Estimates from a network trained on simulations for known or invented materials (not calculations):

According to ML-r2SCAN, Li2Al (Immm) has an intrinsic resistivity at 300 K of 12.1 micro-ohm cm.
At the ML-r2SCAN level, Pt₃Sb₂Te₂ (Cm, no. 8) shows an intrinsic resistivity at 300 K of 25.3 micro-ohm cm.
At the ML-PBEsol level, the Ta-W-Mo compound Ta₅W₅Mo₂ (C2/m, no. 12) shows an intrinsic resistivity at 300 K of 7.3 micro-ohm cm.
According to ML-r2SCAN, AlGeTeY (P3̄m1, no. 164) has an intrinsic resistivity at 300 K of 126 micro-ohm cm.
According to ML-r2SCAN, D1a Ni₄W has an intrinsic resistivity at 300 K of 27.4 micro-ohm cm.
At the ML-PBEsol level, CoCr3Te6 (P-31m) shows an intrinsic resistivity at 300 K of 80 micro-ohm cm.
According to ML-r2SCAN, the Sr-Ag-Zn compound Sr₆Ag₅Zn (Cmmm, no. 65) has an intrinsic resistivity at 300 K of 22.7 micro-ohm cm.
At the ML-r2SCAN level, Co3Ga2Ge (Pmma) shows an intrinsic resistivity at 300 K of 11.4 micro-ohm cm.
At the ML-r2SCAN level, the Ba-Pt-Fe compound BaPtFe (P6₃mc, no. 186) shows an intrinsic resistivity at 300 K of 60 micro-ohm cm.
According to ML-r2SCAN, the Sr-Pt-Zn compound SrPt₂Zn₉ (I4₁/amd, no. 141) has an intrinsic resistivity at 300 K of 36.9 micro-ohm cm.
At the ML-PBEsol with spin–orbit coupling level, Pd3Si (C2/m) shows an intrinsic resistivity at 300 K of 25.4 micro-ohm cm.
According to ML-r2SCAN, the Ni-In compound Ni₂In (Pnma, no. 62) has an intrinsic resistivity at 300 K of 15.8 micro-ohm cm.